Neural-network predictions for known or invented materials (not first-principles results)

Compound; Symmetry; Method; Mean electron mass [electron masses]
low-cristobalite gallium(III) phosphate; -; ML-r²SCAN+rVV10; 0.54
Mg3Zn3Sb2P2; P21; ML-r²SCAN+rVV10; 0.29